Q: What does ML-r²SCAN give for BaCuOSe [Pmc21]?
A: The reflectance (650 nm) is 19 %.

Task: estimate the ML-r²SCAN result for Ti2NbSb [P2/m].
Answer: reflectance (650 nm) 56 %

Task: estimate the ML-r²SCAN result for La2PtZn4Be3 [P-4m2].
Answer: reflectance (650 nm) 65 %

Task: estimate the ML-r²SCAN result for MgIrGa6 [P4/mmm].
Answer: reflectance (650 nm) 64 %

Task: estimate the ML-r²SCAN result for Zr2Zn2InNi [P-6m2].
Answer: reflectance (650 nm) 51 %

Task: estimate the ML-r²SCAN result for ScPd3Au4 [Immm].
Answer: reflectance (650 nm) 56 %

Q: What does ML-r²SCAN give for ScNbIrMn [F-43m]?
A: The reflectance (650 nm) is 59 %.

Q: What does ML-r²SCAN give for Ca3CuIn3Sn2 [P-62m]?
A: The reflectance (650 nm) is 64 %.

Q: What does ML-r²SCAN give for Sc3Fe2CuSn [P321]?
A: The reflectance (650 nm) is 53 %.

Q: What does ML-r²SCAN give for Tm3Mn3FeSi6 [Pnma]?
A: The reflectance (650 nm) is 49 %.

Q: What does ML-r²SCAN give for Y2ScPd3Al4 [P-4m2]?
A: The reflectance (650 nm) is 64 %.

Q: What does ML-r²SCAN give for Mg3Ti21Ga14Pt2 [P-6m2]?
A: The reflectance (650 nm) is 54 %.

Task: estimate the ML-r²SCAN result for Y5Au2In [P3m1].
Answer: reflectance (650 nm) 54 %

Task: estimate the ML-r²SCAN result for ZrRh4Pt7 [P-1].
Answer: reflectance (650 nm) 72 %

Task: estimate the ML-r²SCAN result for Co2PtZn [Fm-3m].
Answer: reflectance (650 nm) 66 %

Task: estimate the ML-r²SCAN result for CaZr2Ni2 [P4/mbm].
Answer: reflectance (650 nm) 54 %